Rough figures, taken from calculations and perturbed at random.

The approximate r²SCAN+rVV10 with HSE06 band edges conduction band discontinuity ΔEc (positive if higher in GaTe) for a bilayer with GaTe on top of HfSSe is 1.38 eV.
With the approximate r²SCAN+rVV10 with HSE06 band edges functional, the conduction band discontinuity ΔEc (positive if higher in phosphorene) for phosphorene on BiI3 works out to about 0.89 eV.
We report the approximate r²SCAN+rVV10 with HSE06 band edges conduction band discontinuity ΔEc (positive if higher in InSe) for a bilayer with InSe on top of PdSe2 as -0.53 eV.
Evaluating the conduction band discontinuity ΔEc (positive if higher in LaOBr) for a bilayer with LaOBr on top of Ca(OH)2 with approximate r²SCAN+rVV10 with HSE06 band edges gives -1.5 eV.
The table lists the approximate r²SCAN+rVV10 with HSE06 band edges conduction band discontinuity ΔEc (positive if higher in YOBr) for a bilayer with YOBr on top of WS2 as about 1.8 eV.
The approximate r²SCAN+rVV10 with HSE06 band edges result for the conduction band discontinuity ΔEc (positive if higher in In2Se3-tet) of a bilayer with In2Se3-tet on top of Bi2Te3 is about 0.60 eV.
For a bilayer with GaS on top of ZrNBr, the conduction band discontinuity ΔEc (positive if higher in GaS) expected from approximate r²SCAN+rVV10 with HSE06 band edges is 0.7 eV.
Question: For a bilayer with MoSSe on top of PdS2, what is the conduction band discontinuity ΔEc (positive if higher in MoSSe) in approximate r²SCAN+rVV10 with HSE06 band edges? Answer: about 0.8 eV.
The predicted conduction band discontinuity ΔEc (positive if higher in HfS2) for HfS2 on TeO2, using approximate r²SCAN+rVV10 with HSE06 band edges, is about -2.08 eV.
The approximate r²SCAN+rVV10 with HSE06 band edges number for the conduction band discontinuity ΔEc (positive if higher in ZrNCl) of a bilayer with ZrNCl on top of BiClTe is -0.34 eV.
Going by approximate r²SCAN+rVV10 with HSE06 band edges, the conduction band discontinuity ΔEc (positive if higher in SnS) for a bilayer with SnS on top of In2Se3-down should be about 0.82 eV.
As for CdI2 on MoS2, the conduction band discontinuity ΔEc (positive if higher in CdI2) with approximate r²SCAN+rVV10 with HSE06 band edges comes out at 0.74 eV.
The predicted conduction band discontinuity ΔEc (positive if higher in In2Se3-tet) for In2Se3-tet on HfSe3, using approximate r²SCAN+rVV10 with HSE06 band edges, is about 0.85 eV.
In the approximate r²SCAN+rVV10 with HSE06 band edges description of a bilayer with PtSTe on top of PtS2, the conduction band discontinuity ΔEc (positive if higher in PtSTe) is about 0.28 eV.
Note that the approximate r²SCAN+rVV10 with HSE06 band edges conduction band discontinuity ΔEc (positive if higher in PtSe2) for a bilayer with PtSe2 on top of TiNBr is about 0.7 eV.
